These calculated values have been blurred a little, so none is exact

crystal & space group & system & method & remark & result \\
\hline
monoclinic ZrO2 & P21/c & Ga on Zr's site next to La on Zr's site & approximate DFT-HSE06 & the host may rearrange around Ga_Zr–La_Zr(+1); a lower state of Ga_Zr–La_Zr(+1) may be missing; the host may rearrange around Ga_Zr(+2); the host may rearrange around La_Zr(+2) & binding energy (positive if they attract) (Fermi level at the host's own trapped hole's level) 1.33 eV \\
α-Al2O3 & R-3c & C on Al's site next to Ga on Al's site & approximate DFT-HSE06 & - & binding energy (positive if they attract) (C_Al(+2) + Ga_Al(0) → C_Al–Ga_Al(+2)) 0.69 eV \\
ferroelectric orthorhombic HfO$_{2}$ & - & F$_{O}$-N$_{O}$ associate & approximate DFT-HSE06 & - & binding energy (positive if they attract) (F_O(-1) + N_O(-1) → F_O–N_O(-2)) 0.03 eV \\
alpha-quartz SiO2 & P3221 & Ga on Si's site next to Ga on Si's site & approximate DFT-HSE06 & - & binding energy (positive if they attract) (Ga_Si(0) + Ga_Si(0) → Ga_Si–Ga_Si(0)) 1.41 eV \\